formula & symmetry & system & functional & remark & result \\
\hline
Cd2 Cs2 Hg1 Te4 & P2_1 & temperature: 300 & ML-r²SCAN+rVV10 & - & isotopically pure average lattice thermal conductivity at 300 K (r2SCAN, BTE) 0.275 W/(m K) \\
S8 Se24 Ti31 & Cm & - & ML-hybrid DFT (HSE06) & - & estimated band gap E_g 0.00 eV \\
Pt(001) on CuAlO2(01−12) (delafossite structure) & - & - & ML-r²SCAN+rVV10 & this method failed a lab check & work of separation W_sep 1.51 J/m^2 \\
non-crystalline In27Se54S19 & - & - & ML-r²SCAN+rVV10 & a learned potential made the glass & ρ 4.80 g/cm^3 \\